Surrogate-model predictions

Task: estimate the surrogate r²SCAN+rVV10 result for cubic FeSi(110) with a cubic NbRuSb(110) overlayer.
Answer: work of separation 4.2 J m-2

Task: estimate the surrogate r²SCAN+rVV10 result for perovskite Ti₃AlC(110) with a bcc Ta(100) overlayer.
Answer: work of separation 4.47 J m-2

Task: estimate the surrogate r²SCAN+rVV10 result for P-3m1 CaMg2Bi2(0001) on I-42d AgAlSe2(110).
Answer: work of separation 0.72 J m-2

Task: estimate the surrogate r²SCAN+rVV10 result for InSe(0001) (P6̄m2) with a rhombohedral NaErS₂(0001) overlayer.
Answer: work of separation 0.24 J m-2

Q: What does surrogate r²SCAN+rVV10 give for a CuPd(110)/Al-terminated Ti₂AlN(0001) (211 MAX structure) stack (remark: this method has passed no lab check, and failed one on pairs that react)?
A: The work of separation is 4.01 J m-2.

Q: What does surrogate r²SCAN+rVV10 give for orthorhombic BaZnOS(010) with a hexagonal NbN(101̄2) overlayer (remark: this method failed a lab check: work of separation)?
A: The work of separation is 1.34 J m-2.

Task: estimate the surrogate r²SCAN+rVV10 result for tetragonal AlGaAs₂(100) [zincblende (110)] with an orthorhombic CaNb₂O₄(100) overlayer.
Answer: work of separation 0.97 J m-2

Q: What does surrogate r²SCAN+rVV10 give for monoclinic HfSe₃(001) with a hexagonal WC(101̄1) overlayer (remark: this method failed a lab check: work of separation)?
A: The work of separation is 2.2 J m-2.

Task: estimate the surrogate r²SCAN+rVV10 result for cubic CsBr(100) with a cubic InP(110) overlayer.
Answer: work of separation 0.45 J m-2

Q: What does surrogate r²SCAN+rVV10 give for a CuAu(101)/LaB₆(111) (calcium hexaboride structure) stack (remark: this method has passed no lab check, and failed one on pairs that react)?
A: The work of separation is 1.65 J m-2.

Q: What does surrogate r²SCAN+rVV10 give for Im-3m Li(100) on Im-3m Na(111)?
A: The work of separation is 0.6 J m-2.

Task: estimate the surrogate r²SCAN+rVV10 result for hexagonal NbAu₂(112̄0) with a monoclinic Pt₃Si(101̄) overlayer.
Answer: work of separation 3.44 J m-2

Task: estimate the surrogate r²SCAN+rVV10 result for orthorhombic Sb₂Se₃(101) with a monoclinic Pt₃Si(101̄) overlayer (remark: this method failed a lab check: work of separation).
Answer: work of separation 1.11 J m-2

Task: estimate the surrogate r²SCAN+rVV10 result for δ-ZnCl₂(100) with a tetragonal ZnGa₂Te₄(100) overlayer.
Answer: work of separation 0.24 J m-2

Q: What does surrogate r²SCAN+rVV10 give for orthorhombic SrZrO₃(010) with a cubic MgS(100) overlayer?
A: The work of separation is 0.83 J m-2.

Q: What does surrogate r²SCAN+rVV10 give for cubic YZn(100) with a tetragonal Zr₃Ge(100) overlayer?
A: The work of separation is 2.91 J m-2.